Estimated by a model fitted to DFT

| Crystal | Space group | Case | Method | Remark | Result |
|---|---|---|---|---|---|
| A-type La2O3 | - | nearest-neighbor pair of a V_La vacancy and Sc on the La site | ML-HSE06 | shallow levels aren't counted | transition level for 0/-1 relative to the VBM 1 eV |
| zinc-blende GaAs | - | 1NN complex of substitutional Ni on the Ga site with an empty Ga lattice site | surrogate HSE06 | - | binding energy (positive if they attract) (Ni_Ga(-1) + v_Ga(-1) → Ni_Ga–v_Ga(-2)) 0.05 eV |
| wurtzite ZnO | - | In-on-Zn substitution next to one Ba atom in place of a host Zn atom | surrogate HSE06 | - | pair binding energy for a Fermi level at mid-gap -0.01 eV |
| polar orthorhombic HfO2 | - | Te on O's site next to Ti on Hf's site | ML-estimated HSE06 | - | binding energy of the neutral pair 1.06 eV |
| monoclinic Ga2O3 | - | Mo on Ga's site next to N on O's site | ML-HSE06 | shallow levels aren't counted | transition level for +4/+2 relative to the VBM 0.5 eV |
| diamond | - | nearest-neighbor pair of chlorine at a carbon site and aluminum substituting for carbon | ML-predicted HSE06 | shallow levels aren't counted | -1/-2 ionization level above the VBM 4.98 eV |
| diamond cubic Si | - | complex of Pt in place of one Si atom and an extra, interstitial Fe atom | surrogate HSE06 | shallow levels aren't counted | transition level above valence band (0/-1) 0.93 eV |
| 4H-SiC | P63mc | complex of beryllium at a silicon site and indium replacing a carbon atom | ML-HSE06 | - | energy released by the reaction Be_Si(0) + In_C(+2) → Be_Si–In_C(+2) 3.38 eV |
| zinc-blende InP | - | first-neighbour pair formed by the N_P substitutional defect and substitutional Si on the In site | surrogate HSE06 | - | complex binding energy for total charge +1 -0.09 eV |
| m-zirconium(IV) oxide | - | complex of niobium at the zirconium position and vanadium at an interstitial site | ML-predicted HSE06 | - | pairing energy (n-type limit, EF = Ec, positive if bound) 0.32 eV |
| zinc-blende ZnSe | F-43m | nearest-neighbor pair of a K_i interstitial and a Ti atom occupying a Zn site | ML-predicted HSE06 | shallow levels aren't counted | +2/+1 transition level relative to the CBM (downward) 1.27 eV |
| crystalline InGaZnO4, with Ga and Zn ordered in rows | - | Hf atom occupying a Ga site paired with an Y atom occupying an In site | estimated HSE06 | - | neutral complex dissociation energy 0.13 eV |
| alpha-quartz GeO2 | P3121 | Fe at a site normally held by Ge as a nearest neighbour of Sc substituting for Ge | ML-HSE06 | shallow levels aren't counted | CBM-referenced depth of ε(+1/0) 4.34 eV |
| bulk 2H-MoS2 | - | F occupying one S site directly beside one Mn atom in place of a host Mo atom | surrogate HSE06 | shallow levels aren't counted | transition level above valence band (0/-1) 1.15 eV |
| rutile SnO2 | P42/mnm | Na on Sn's site next to Nb on Sn's site | ML-predicted HSE06 | shallow levels aren't counted | energy of the +1/0 transition above the valence band top 0.37 eV |
| cubic BAs | - | N on the As sublattice adjacent to substitutional C on the B site | estimated HSE06 | - | binding energy (positive if they attract) (C_B(0) + N_As(-1) → C_B–N_As(-1)) 1.65 eV |
| germanium | - | Sb on Ge's site next to Se on Ge's site | ML-predicted HSE06 | - | neutral complex dissociation energy 0.34 eV |
| wurtzite GaN | - | W atom occupying a Ga site paired with a N vacancy | surrogate HSE06 | shallow levels aren't counted | 0/-1 level below the conduction band minimum 0.15 eV |
| zinc-blende SiGe | - | Br_Si-O_i complex, an ordered alloy | surrogate HSE06 | - | complex binding energy for total charge -1 0.46 eV |
| GaSb | F-43m | Co interstitial in the +3 charge state, zinc-blende | estimated r2SCAN | - | activation energy for migration 0.8 eV |
| wurtzite AlN | - | H interstitial beside an As_N substitution | surrogate HSE06 | - | binding energy of the complex formed via As_N(0) + H_i(-1) → As_N–H_i(-1) 0.28 eV |
| fluorite CaF2 | - | substitutional F on the Ca sublattice next to S in place of one F atom | ML-predicted HSE06 | - | complex binding energy for total charge -6 0.67 eV |
| HfZrO4 | Pc | complex of an empty O lattice site and one K atom in place of a host Hf atom at nearest-neighbour separation, an ordered alloy | ML-HSE06 | shallow levels aren't counted | position of the -2/-3 level above the VBM 5 eV |
| MgO | Fm-3m | migration of interstitial Nb, rock-salt, charge +5 | ML-estimated r2SCAN | - | energy barrier for diffusion (excluding formation) 3.15 eV |
| bixbyite Sc2O3 | - | nearest-neighbor pair of sodium at a scandium site and nitrogen substituting for oxygen | ML-estimated HSE06 | - | pair binding energy at total charge +3 2.65 eV |
| ceria (CeO2) | - | C_O-F_i pair | ML-estimated HSE06 | - | binding energy (positive if they attract) (C_O(+4) + F_i(-1) → C_O–F_i(+3)) 1.42 eV |
| α-quartz SiO2 | P3221 | As_O substitution paired with a V_Si vacancy | ML-estimated HSE06 | - | neutral-state association energy 8.1 eV |
| cubic Y2O3 | - | nearest-neighbour pair of one Si atom in place of a host O atom and a single Na interstitial | ML-predicted HSE06 | - | binding energy associated with Si_O(+4) + Na_i(+1) → Si_O–Na_i(+5) -0.7 eV |
| α-Al2O3 | R-3c | nearest-neighbor pair of a zirconium atom occupying an aluminum site and selenium at an oxygen site | ML-predicted HSE06 | shallow levels aren't counted | 0/-1 level, VBM-referenced 7.01 eV |
| cubic BN | - | single C interstitial and the F interstitial on neighbouring sites | surrogate HSE06 | - | binding energy (positive if they attract) (between neutral defects) 3.45 eV |
| 2H-WSe2 | - | complex of one Ti atom in place of a host W atom and Mg substituting for W at nearest-neighbour separation | ML-HSE06 | shallow levels aren't counted | transition level above valence band (0/-1) 0.17 eV |
| In2O3 | Ia-3 | Ta on interstitial sites, q = +2, bixbyite | surrogate r2SCAN | - | migration energy 1.72 eV |